Approximate values from a learned model for materials that may not exist

We ran ML-r2SCAN on Pt4Ag3Au5 (Cm) and found that its plasmonic FOM (−Re ε/Im ε) at 633 nm is 0.52.